{"formula": "SrCa3Al16O28", "sg": "P2", "case": "(102) surface", "xc": "ML-DFT-r2SCAN", "ionization energy [eV]": 5.72}